Calculated results with some random noise added

- polar orthorhombic HfO2 (Pca21), Ti_Hf substitutional defect paired with the Al-on-Hf substitution at nearest-neighbour distance: approximate HSE06 -2/-3 level, VBM-referenced 5.09 eV
- alpha-Al2O3 (R-3c), Hf_Al-V_O pair: approximate HSE06 binding energy (positive if they attract) (Fermi level at the valence band's top) -1.29 eV
- wurtzite GaN, Sn_Ga-H_i complex: approximate HSE06 binding energy (positive if they attract) (Sn_Ga(+1) + H_i(+1) → Sn_Ga–H_i(+2)) -0.26 eV